Estimated by a model fitted to DFT

Task: estimate the ML-estimated r2SCAN+rVV10 result for LaSn3(100) grown on Hf3AlN(010).
Answer: interfacial work of separation 3.36 J m-2

Q: What does ML-estimated r2SCAN+rVV10 give for I4/m Nb5Se4(100) on P213 RuGe(100) (remark: this method failed a lab check: work of separation)?
A: The interfacial work of separation is 1.21 J m-2.

Task: estimate the ML-estimated r2SCAN+rVV10 result for Cd(0001) grown on PdCoO2(0001).
Answer: interfacial work of separation 3.24 J m-2

Task: estimate the ML-estimated r2SCAN+rVV10 result for TaN(10-10) (P-62m) grown on CaO(100) (remark: this method failed a lab check: work of separation).
Answer: interfacial work of separation 1.7 J m-2

Task: estimate the ML-estimated r2SCAN+rVV10 result for MoSi2(001) grown on LiI(100) (remark: this method failed a lab check: work of separation).
Answer: interfacial work of separation 0.33 J m-2

Task: estimate the ML-estimated r2SCAN+rVV10 result for Fm-3m Pt(110) on Fddd Ag2SO4(011) (remark: this method failed a lab check: work of separation).
Answer: interfacial work of separation 1.7 J m-2

Q: What does ML-estimated r2SCAN+rVV10 give for Fe(110) grown on KBr(100) (remark: this method failed a lab check: work of separation)?
A: The interfacial work of separation is 0.31 J m-2.

Task: estimate the ML-estimated r2SCAN+rVV10 result for Ru(0001) on Al2O3(100) (β-gallia structure) (remark: this method failed a lab check: a work of adhesion's change between two substrates).
Answer: interfacial work of separation 0.8 J m-2

Q: What does ML-estimated r2SCAN+rVV10 give for Ru5Si3(010) grown on LaPt2(100)?
A: The interfacial work of separation is 3.36 J m-2.

Q: What does ML-estimated r2SCAN+rVV10 give for a Cu3Au(111)/NiSi(011) stack (remark: this method has passed no lab check, and failed one on pairs that react)?
A: The interfacial work of separation is 2.8 J m-2.

Q: What does ML-estimated r2SCAN+rVV10 give for NbAs(103) grown on LaMg3(110)?
A: The interfacial work of separation is 2.26 J m-2.

Q: What does ML-estimated r2SCAN+rVV10 give for NbGa3(101) grown on Fe3Si(100)?
A: The interfacial work of separation is 3.75 J m-2.

Q: What does ML-estimated r2SCAN+rVV10 give for TiN(100) grown on Ti9Se2(010)?
A: The interfacial work of separation is 2.07 J m-2.

Task: estimate the ML-estimated r2SCAN+rVV10 result for P6/mmm SrPd5(0001) on Pnma IrSi(010).
Answer: interfacial work of separation 3.72 J m-2

Task: estimate the ML-estimated r2SCAN+rVV10 result for P6/mmm BaAg5(10-10) on P-3m1 Ag2BaS2(0001) (remark: this method failed a lab check: work of separation).
Answer: interfacial work of separation 1.42 J m-2

Task: estimate the ML-estimated r2SCAN+rVV10 result for V3Sb(100) grown on NbAs2(20-1).
Answer: interfacial work of separation 3.06 J m-2

Q: What does ML-estimated r2SCAN+rVV10 give for Co2MnSi(110) grown on V3Sb(110)?
A: The interfacial work of separation is 4.87 J m-2.

Q: What does ML-estimated r2SCAN+rVV10 give for ZnPtF6(01-12) grown on K3OI(110)?
A: The interfacial work of separation is 0.94 J m-2.

Task: estimate the ML-estimated r2SCAN+rVV10 result for Ta2Ni(211) grown on Y4C5(110).
Answer: interfacial work of separation 3.31 J m-2

Task: estimate the ML-estimated r2SCAN+rVV10 result for ZnSnF6(01-12) grown on AlGaN2(010) [wurtzite (10-10)].
Answer: interfacial work of separation 0.84 J m-2

Task: estimate the ML-estimated r2SCAN+rVV10 result for Ho2O2Se(0001) grown on tetragonal GeO2(101).
Answer: interfacial work of separation 1.52 J m-2

Task: estimate the ML-estimated r2SCAN+rVV10 result for Na(110) on LiYF4(112) (scheelite structure) (remark: this method failed a lab check: a work of adhesion's change between two substrates).
Answer: interfacial work of separation 0.4 J m-2

Task: estimate the ML-estimated r2SCAN+rVV10 result for IrO2(110) grown on Nb3Al2C(100).
Answer: interfacial work of separation 4.38 J m-2

Q: What does ML-estimated r2SCAN+rVV10 give for β-W(100) grown on PrMg(100)?
A: The interfacial work of separation is 3.23 J m-2.